# Predictions of a model fitted to DFT for known or invented materials (not calculations)

Ca2TiO4 (#227), at 300 K by ML-DFT (r2SCAN) -> monoisotopic lattice thermal conductivity 12.8 W/mK